Estimates, from a fitted model

# ML-estimated band gap [electron volts]; ML-estimated melting point [kelvins]; ML-estimated static dielectric constant; ML-estimated modulus of rigidity [GPa]
CdTlPSe4 2.06, 842, 15.1, 11.6
Ag2As2BaSr 0.67, 1386, 21.3, 31.8
BrInSe 2.49, 910, 10.5, 10.3
La0.67Al0.33H3 2.96, 1133, 16.0, 40.8
CuAl0.29Ga0.71O2 2.64, 1719, 9.3, 70
Ag2HfS4Zn 2.33, 1284, 10.2, 16.3
AgBr2O8V 2.20, 557, 11.8, 16.5
Cd0.97Fe0.03O 2.45, 1536, 18.7, 46.4
K3EuAs2O8 3.06, 1369, 9.4, 25.0
K2Zn3Ge2S8 3.23, 1084, 8.3, 15.8
SrSnN2 1.83, 1701, 21.2, 79
CdCsS3Sm 3.11, 1451, 11.4, 16.8
Al0.01In0.99Sb 0.21, 806, 16.9, 22.3
Ge0.11Sn0.89Sb2Te4 0.35, 826, 327, 18.3
Al3B2Ba6Ca6N13 2.54, 1513, 18.2, 35.2
NaYb0.97Lu0.03S2 2.69, 1673, 11.8, 29.1
BeSe4SnSr 2.11, 1249, 10.6, 18.8
KSe3Ta 0.70, 1222, 28.2, 13.0
CsZr0.51W1.49O6 3.50, 1446, 23.7, 35.9
BiClCsI3 2.05, 701, 11.8, 6.0
Ba2BeSe3 (P-3m1, #164) 3.03, 1602, 11.8, 23.2
BiCl2O3RbZn2 3.96, 1048, 9.4, 15.1
Br2Cs2H4Zr 3.73, 866, 7.7, 10.4
As2Ba2GeS6 2.44, 1093, 11.4, 16.0